Surrogate-model predictions for real and hypothetical materials (not calculations):

Q: What does ML-HSE06 give for an interstitial H atom (H_i) in SiB12C2 (Cm, No. 8) (remark: further charges may be stable)?
A: The (0/−1) defect level above the top of the valence band is 2.29 eV.

Q: What does ML-r²SCAN and r²SCAN+rVV10 give for K4Na2Sb3F15 (Immm, No. 71)?
A: The static dielectric constant κ is 7.8.

Task: estimate the ML-r2SCAN result for Y3Mg2AgAu3 (Amm2, No. 38).
Answer: Drude plasma frequency 3.89 eV

Task: estimate the ML-r²SCAN+rVV10 result for amorphous Sn71Al18Fe11 oxide (remark: a learned potential made the glass).
Answer: material density 6.05 g/cm3

Q: What does ML-HSE06 give for a native Cs interstitial (Cs_i) in Cs3Ag3P2 (R-3m, No. 166) (remark: further charges may be stable)?
A: The (+1/0) defect level above the top of the valence band is 1.91 eV.

Q: What does ML-HSE06 give for U9Pb3O2 (P-3m1)?
A: The predicted band gap Eg is 0.00 eV.

Task: estimate the ML-HSE06 result for FrRb2Ag3P2 (R-3m, No. 166).
Answer: predicted band gap Eg 1.87 eV

Q: What does ML-HSE06+SOC give for the Al0.625Ga0.375As0.375P0.625/AlP0.5As0.5 interface on a (001) GaAs substrate (remark: this method failed a lab check)?
A: The CBO (AlAs0.5P0.5 − Al0.625Ga0.375As0.375P0.625) is -0.13 eV.